Task: estimate the ML-DFT (r2SCAN) result for EuGe₂ in Fd-3m, #227.
Answer: Fermi-level spin polarization 20 %